Estimated by a model fitted to DFT

surrogate HSE06 predicts that N on O's site next to interstitial Cu in tetragonal SnO has an energy lowering upon pairing, N_O(-1) + Cu_i(+1) → N_O–Cu_i(0) of 0.55 eV.

estimated HSE06 predicts that S substituting for C as a nearest neighbour of the Cl interstitial in 4H-SiC has a stabilization energy of the pair in S_C(+2) + Cl_i(-1) → S_C–Cl_i(+1) of 1.12 eV.

ML-predicted HSE06 predicts that the Nb_Hf-W_Hf complex in monoclinic HfO2 has a complex binding energy for total charge -2 of -0.12 eV.

surrogate HSE06 gives the K_i defect adjacent to I on the O sublattice in monoclinic ZrO2 a fixed-charge binding energy for I_O(-1) + K_i(+1) → I_O–K_i(0) of 0.52 eV.

surrogate HSE06 gives a nearest-neighbor pair of a nickel atom at an interstitial site and a boron atom occupying an yttrium site in cubic Y2O3 [Ia-3] a binding energy for B_Y(-1) + Ni_i(0) → B_Y–Ni_i(-1) of 1.39 eV.

surrogate HSE06 predicts that an extra, interstitial oxygen atom beside a Ni_Si substitution in diamond cubic Si [Fd-3m] has a binding energy evaluated at mid-gap of 0.7 eV.

surrogate HSE06 gives Hf on Ga's site next to Mg on Ga's site in α-GaN a binding energy associated with Hf_Ga(+1) + Mg_Ga(-1) → Hf_Ga–Mg_Ga(0) of 0.54 eV.

surrogate HSE06 gives Li at a site normally held by Zn with Sc at a site normally held by In as its nearest neighbour in InGaZnO4 [P2/m] (an ordered alloy) a defect-pair binding energy for Li_Zn(-1) + Sc_In(0) → Li_Zn–Sc_In(-1) of 0.02 eV.

estimated HSE06 predicts that P at a site normally held by Hf with N on the O sublattice as its nearest neighbour in hafnon, HfSiO4 has a binding energy of the +1 complex of 0.84 eV.

ML-HSE06 predicts that Zr on Zn's site next to interstitial Zn in wurtzite ZnO has an association energy for Zr_Zn(+2) + Zn_i(+2) → Zr_Zn–Zn_i(+4) of -1.74 eV.

ML-predicted HSE06 predicts that interstitial Li and the Ti_W substitutional defect on neighbouring sites in 2H-WSe2 has a fixed-charge binding energy for Ti_W(-1) + Li_i(+1) → Ti_W–Li_i(0) of 0.48 eV.

surrogate HSE06 predicts that a complex of Ba at an In site and an extra, interstitial H atom in bixbyite In2O3 has a E_B (neutral) of 2.59 eV.